Formula	Symmetry	Theory	Thin-film piezo coefficient e31f (max.) [C m⁻²]
ZnMnIn4Se8	P-4, #81	ML-r2SCAN+rVV10 and HSE06	0.237